Within ML-RPBE, a Mg5Ta22Ti3(001) slab [P4] is found to have an adsorption energy of OH by RPBE of -1.3 eV.